Surrogate-model predictions

At the ML-HSE06 level, F on O's site next to Mo on Cu's site in cuprite Cu2O (remark: shallow levels aren't counted) shows a transition level below conduction band (+1/0) of 1.78 eV.
According to ML-estimated HSE06, the Si_W-Be_i pair in 2H-WSe2 has a binding energy of the neutral pair of 3.22 eV.
According to surrogate HSE06, carbon on the beryllium site paired with gallium replacing a beryllium atom in wurtzite BeO (P63mc) has a pair binding energy (C_Be(-4) + Ga_Be(-1) → C_Be–Ga_Be(-5)) of 1.07 eV.
At the estimated HSE06 level, a Ca atom occupying a Zn site next to a C atom at an interstitial site in zincite (ZnO) (remark: shallow levels aren't counted) shows a ε(+2/+1) above the valence band maximum of 1.08 eV.